NbNi4Si (space group F-43m); ML-r2SCAN meta-GGA; plasma frequency 2.93 eV
La4InTe (space group P2_1/m); ML-r2SCAN meta-GGA; plasma frequency 1.87 eV